Learned estimates of DFT results (not first-principles results).

compound  space group  theory  bandwidth of hyperbolic dispersion [eV]
tetragonal Ta$_2$IrAl$_3$  P4/mmm  ML-DFT (r2SCAN)  0.000
tetragonal Y$_2$TaC$_2$  P4$_2$/mnm  ML-DFT (r2SCAN)  0.000
hexagonal Y$_3$Rh$_2$PdAl$_3$  P-62m  ML-DFT (r2SCAN)  0.000
hexagonal YCu$_2$Al  P-6m2  ML-DFT (r2SCAN)  0.000
tetragonal Na$_3$Y$_2$In$_3$Si$_3$  P4/mmm  ML-DFT (r2SCAN)  0.019
orthorhombic MoCo$_2$  Pnma  ML-DFT (r2SCAN)  0.000
tetragonal Y$_3$CuPd$_2$  P4/mmm  ML-DFT (r2SCAN)  0.000
tetragonal La$_4$Zr$_7$Sc$_7$V$_7$Ir$_3$  P-4m2  ML-DFT (r2SCAN)  0.000
tetragonal Sr$_2$Pd$_3$ZnAl$_4$  P-4m2  ML-DFT (r2SCAN)  0.000
orthorhombic InCrSF$_2$  Cmmm  ML-DFT (r2SCAN)  0.892
tetragonal In$_2$Pd$_4$AgGa$_3$  P-4m2  ML-DFT (r2SCAN)  0.000
rhombohedral Y$_3$Co$_2$Ag$_3$PtAu$_5$  R3  ML-DFT (r2SCAN)  0.000
hexagonal Sr$_2$La$_7$ScBi$_{11}$  P6$_3$/mcm  ML-r²SCAN+rVV10  0.000
rhombohedral Sc$_2$WIr$_5$Si$_2$  R3  ML-DFT (r2SCAN)  0.000
orthorhombic Yb$_2$SiSnGeP  Pnma  ML-DFT (r2SCAN)  0.000
tetragonal CaTiPd$_2$  P4/mmm  ML-DFT (r2SCAN)  0.000